Estimates for ideal, clean interfaces

With ML-r2SCAN+rVV10, we obtain for WP2 (010) on top of SrSi6N8 (100) (remark: this method failed a lab check: work of separation) a work of separation of 2.02 J/m².

Calculations on CaAg (010) on top of NdPdBi (110) with ML-r2SCAN+rVV10 (remark: this method failed a lab check: work of separation) yield a work of separation of 1.37 J/m².